Estimates for ideal, clean interfaces

Task: estimate the ML-r2SCAN+rVV10 result for NdSb (100) covered by TaC (100).
Answer: work of separation 1.28 J m-2

Task: estimate the ML-r2SCAN+rVV10 result for MoP (10-10) covered by HoRh (110).
Answer: work of separation 3.42 J m-2

Task: estimate the ML-r2SCAN+rVV10 result for Fm-3m Pt(111) on F-43m NdPdBi(110) (remark: this method failed a lab check: work of separation).
Answer: work of separation 3.05 J m-2

Task: estimate the ML-r2SCAN+rVV10 result for P4/nmm LaOBr(001) on P21/m ZrSe3(001).
Answer: work of separation 0.19 J m-2